Please note that all values here are machine-learned estimates of the indicated method's results, not actual calculations or measurements. Some random noise has been added.

For a pair of adjacent defects in AlAs comprising one N atom in place of a host As atom and one vanadium atom in an interstitial position, estimated HSE06 gives the neutral-state binding energy as 0.4 eV.
For one Co atom in an interstitial position with the Cu interstitial as its nearest neighbour in InP (F-43m) (remark: all defects neutral), the pair binding energy expected from estimated HSE06 is 0.6 eV.
When a single W interstitial directly beside an extra Mo atom between lattice sites in InP is treated with estimated HSE06, the binding energy (drop in energy from two distant neutral defects to one neutral pair) is 2.5 eV.
The estimated HSE06 binding energy (separated minus paired, all defects neutral) for a vacant As site adjacent to one O atom in place of a host As atom in zinc-blende BAs is about 1.2 eV.
We report the estimated HSE06 neutral-pair binding energy for BAs containing Cr at an interstitial site and a single N interstitial as nearest neighbours as about 2.0 eV.
Question: For Ru occupying one Be site and the C_i defect on neighbouring sites in BeO (P63mc), what is the pair binding strength (energy by which the neutral pair lies below its separate neutral constituents) in estimated HSE06? Answer: about 6.39 eV.
System: Au on the Sn sublattice and one Sc atom in an interstitial position on neighbouring sites in rutile SnO2; functional: estimated HSE06; binding energy (drop in energy from two distant neutral defects to one neutral pair): 3.61 eV.
Result for a pair of adjacent defects in wurtzite AlN comprising interstitial Mo and S at an interstitial site, estimated HSE06 level, neutral binding energy (referenced to the two isolated neutral defects, positive if pairing is favoured): about 4.38 eV.
Property: pairing energy (isolated neutral defects minus neutral pair, positive if bound); system: a defect pair in La2O3 (P-3m1) with N at an interstitial site next to As at a site normally held by O; estimated HSE06 value: 0.74 eV.
In the estimated HSE06 description of an interstitial Cl atom and an interstitial Au atom in adjacent positions in the AlN (P63mc) lattice, the binding energy (separated minus paired, all defects neutral) is 1.3 eV.
The estimated HSE06 value of the pair binding energy for the F_O substitutional defect as a nearest neighbour of an extra Cu atom between lattice sites in rhombohedral LaAlO3 (remark: all defects neutral) is about 0.3 eV.
Question: For an extra Ta atom between lattice sites and a single Bi atom replacing O side by side in wurtzite BeO, what is the neutral binding energy (referenced to the two isolated neutral defects, positive if pairing is favoured) in estimated HSE06? Answer: 3.11 eV.
Q: What is the estimated HSE06 defect-pair binding energy (all species neutral, positive for attraction) for the Li_i defect next to the Zr monovacancy in ZrSiO4? A: 6.45 eV.
The entry for a defect pair in wurtzite GaN with a single In atom replacing Ga next to one S atom in an interstitial position (remark: all defects neutral) records the estimated HSE06 defect-defect binding energy as 0.6 eV.
What does estimated HSE06 give for the association energy (energy released on pairing, with all species neutral) of interstitial Al immediately neighbouring Se at a site normally held by O in ZnO (P63mc)? -0.5 eV.
